Estimates, from a fitted model

# ML-estimated bandgap [electron volts]; ML-estimated bulk modulus [GPa]; ML-estimated highest phonon frequency [cm⁻¹]; ML-estimated volume per atom [Å³]
Cu0.272Ag0.048Bi2Se3 | 0.67, 42, 180, 27.9
Ba$_{2}$Y$_{3}$InO$_{8}$ | 4.4, 130, 630, 15.18
In0.01Ho0.99CoB5O10 | 4.0, 180, 1300, 8.87
MnZn$_{2}$O$_{3}$ | 3.0, 140, 530, 11.75
Nb$_{2}$CuV$_{2}$S$_{11}$ | 0.74, 53, 480, 18.83
CsSe | 2.0, 14, 210, 43.9
PdSe$_{0.78}$S$_{1.22}$ | 0.65, 43, 420, 19.77
Cu$_{0.735}$Al$_{0.497}$Ga$_{0.213}$Ge$_{0.285}$S$_{2}$ | 2.3, 68, 480, 19.29
Cu$_{3}$NbS$_{3.66}$Se$_{0.34}$ | 2.5, 44, 430, 20.4
Cu$_{8}$SnS$_{6}$ | 1.2, 72, 360, 16.79
Tl$_{1.3}$Na$_{0.7}$Se | 1.2, 21, 170, 28.2
V$_{2}$Tl$_{4}$Se$_{11}$ | 1.1, 23, 360, 27.2
Ni$_{0.95}$Zn$_{0.05}$O | 3.9, 190, 480, 9.15
Ni3(TaO4)2 | 3.3, 190, 830, 10.63
Ag$_{4}$SiSe$_{4}$ | 1.8, 36, 410, 23.1
Sr$_{4}$Sc$_{2}$Ta$_{2}$SiO$_{14}$ | 4.7, 160, 930, 12.82